Crystal & Space group & Theory & Resistivity times mean free path along worst axis [×10⁻¹⁶ Ω m²] \\
\hline
CaZrPt2Al & Imm2 & ML-r²SCAN & 26.4 \\
Hf2Pd3Al2 & R-3m & ML-r²SCAN & 32.6 \\